Compound, Space group, Theory, Imaginary part of the interband dielectric function at 2 eV
CaZrRh2Al, I-4m2, ML-r2SCAN, 15.7
SrCu₂, #141, ML-r2SCAN, 11.9
K9Sr9Zn7Ru6Rh, Pmma, ML-r2SCAN, 10.2
Ti4TcCu2, R-3m, ML-r2SCAN, 23.5
CaGe₂Pd, #63, ML-r2SCAN, 11.5
YPd₂Si₃, #160, ML-r2SCAN, 13.8
Rh₅In₃, #65, ML-r2SCAN, 20.7
Sc9In2Al, P4/mmm, ML-r2SCAN, 14.0